* rhombohedral K3CeAc3O8 [R-3m, no. 166]: ML-r2SCAN predicted Eg^dir 2.6 eV